* NbSi2 on InAlAs2(110): ML-DFT-r2SCAN interfacial energy 1.51 J m-2
* NiSb2 on c-BN(110): ML-DFT-r2SCAN interfacial energy 3.75 J m-2